| compound | space group | functional | result |
|---|---|---|---|
| Sr2Sb2O7 weberite | - | ML-r2SCAN meta-GGA | r2SCAN electronic dielectric constant 3.67 |
| WSeS | P63mc | ML-HSE06 hybrid DFT | ε_inf 11.1 |
| TlAlAs2 | R3m | ML-r2SCAN and r2SCAN+rVV10 | ε_inf 12.8 |
| LuCl3 | C2/m | ML-r2SCAN+U+rVV10 and HSE06 | ε_inf 2.83 |
| CaGa2O4 | Pbcm | ML-r2SCAN meta-GGA | ε_inf 3.67 |
| kesterite Cu2ZnSnS4 | - | ML-r2SCAN meta-GGA | ε_inf 9.5 |
| Na3Ba2VO6 | C2/m | ML-HSE06, on the structure from PBE0 | optical dielectric constant ε∞ calculated with HSE06 3.63 |
| MoTeSe | Pm | ML-HSE06, on the structure from r2SCAN+rVV10 | optical dielectric constant ε∞ calculated with HSE06 13.7 |